Estimated by a model fitted to DFT

[surrogate r2SCAN+rVV10] Al(111)/antifluorite-structured Li2O(110) interface (remark: this method failed a lab check: a work of adhesion's change between two substrates): work of separation W_sep = 1.38 J m-2
[surrogate r2SCAN+rVV10] trigonal NiTe2(0001) grown on monoclinic Hf2Te(100): work of separation W_sep = 1.41 J m-2
[surrogate r2SCAN+rVV10] PbFCl-type BaHBr(001) grown on cubic Y2Ti2O7(100): work of separation W_sep = 0.52 J m-2
[surrogate r2SCAN+rVV10] orthorhombic SrHfO3(001) grown on tetragonal InGaP2(100) [zincblende (110)]: work of separation W_sep = 1.29 J m-2
[surrogate r2SCAN+rVV10] CuZn(110)/orthorhombic perovskite-structured CaSnO3(001) interface (remark: this method failed a lab check: a work of adhesion's change between two substrates): work of separation W_sep = 1.22 J m-2
[surrogate r2SCAN+rVV10] AgMg(110)/fluorite-structured CaF2(111) interface (remark: this method failed a lab check: a work of adhesion's change between two substrates): work of separation W_sep = 0.56 J m-2
[surrogate r2SCAN+rVV10] α-SeO2(100) grown on trigonal Rb2PtC2(10-10): work of separation W_sep = 0.68 J m-2
[surrogate r2SCAN+rVV10] rhombohedral Bi(0001) grown on hcp Tl(0001): work of separation W_sep = 0.59 J m-2
[surrogate r2SCAN+rVV10] F-43m CdSe(110) on P-4m2 CdZnTe2(100) [zincblende (110)]: work of separation W_sep = 0.87 J m-2
[surrogate r2SCAN+rVV10] Fd-3m Ge(100) on Pnnm In4Se3(010): work of separation W_sep = 0.81 J m-2
[surrogate r2SCAN+rVV10] zinc-blende ZnTe(110) grown on orthorhombic perovskite NaMgF3(001): work of separation W_sep = 0.27 J m-2
[surrogate r2SCAN+rVV10] fcc Cu(100) grown on cubic Pd16S7(110): work of separation W_sep = 2.98 J m-2
[surrogate r2SCAN+rVV10] tetragonal Ir3Si(110) grown on fluorite CaF2(110) (remark: this method failed a lab check: work of separation): work of separation W_sep = 0.71 J m-2
[surrogate r2SCAN+rVV10] I4/m Ti5Te4(100) on P-4m2 InGaAs2(112) [zincblende (110)] (remark: this method failed a lab check: work of separation): work of separation W_sep = 0.39 J m-2
[surrogate r2SCAN+rVV10] hexagonal WB2(0001) grown on tetragonal HfSiS(001): work of separation W_sep = 2.49 J m-2
[surrogate r2SCAN+rVV10] hcp Os(0001) grown on tetragonal Sr2ZnN2(110) (remark: this method failed a lab check: work of separation): work of separation W_sep = 1.95 J m-2
[surrogate r2SCAN+rVV10] hexagonal NbN(10-10) grown on tetragonal Ta2Ni(110): work of separation W_sep = 4.57 J m-2
[surrogate r2SCAN+rVV10] cubic ScPtSb(110) grown on tetragonal AlGaAs2(100) [zincblende (110)]: work of separation W_sep = 1.33 J m-2
[surrogate r2SCAN+rVV10] P42/nmc HfO2(100) on Fm-3m SrCl2(110): work of separation W_sep = 1.39 J m-2
[surrogate r2SCAN+rVV10] cubic Ge(100) grown on rhombohedral KHoS2(0001): work of separation W_sep = 0.31 J m-2
[surrogate r2SCAN+rVV10] Cccm SrGa2Te4(010) on P63/mmc MoSe2(0001): work of separation W_sep = 0.31 J m-2
[surrogate r2SCAN+rVV10] rhombohedral AgScO2(0001) grown on tetragonal TmOI(001): work of separation W_sep = 0.58 J m-2
[surrogate r2SCAN+rVV10] rhombohedral MoB2(10-14) grown on hexagonal PdTe(10-10): work of separation W_sep = 1.63 J m-2
[surrogate r2SCAN+rVV10] L21 Co2MnAl(111) grown on hexagonal Mo2GaC(0001): work of separation W_sep = 5.07 J m-2
[surrogate r2SCAN+rVV10] hexagonal Mg3BN3(10-10) grown on cubic NaF(100): work of separation W_sep = 0.74 J m-2
[surrogate r2SCAN+rVV10] cubic TiW(111) [bcc (111)] grown on orthorhombic LaInO3(110) (remark: this method failed a lab check: work of separation): work of separation W_sep = 3.43 J m-2
[surrogate r2SCAN+rVV10] Fm-3m LaH2(111) on Fm-3m Au(100): work of separation W_sep = 2.43 J m-2
[surrogate r2SCAN+rVV10] orthorhombic V3B4(001) grown on hexagonal MoTe2(0001) (remark: this method failed a lab check: work of separation): work of separation W_sep = 1.79 J m-2
[surrogate r2SCAN+rVV10] bcc Li(111) grown on cubic YPt3(110): work of separation W_sep = 3.61 J m-2
[surrogate r2SCAN+rVV10] C40 NbGe2(10-10) grown on orthorhombic MgSiN2(100) (remark: this method failed a lab check: work of separation): work of separation W_sep = 2.4 J m-2
[surrogate r2SCAN+rVV10] cubic TiC(100) grown on fcc Rh(111): work of separation W_sep = 3.57 J m-2
[surrogate r2SCAN+rVV10] cubic YPt3(100) grown on tetragonal Sn(110): work of separation W_sep = 3.44 J m-2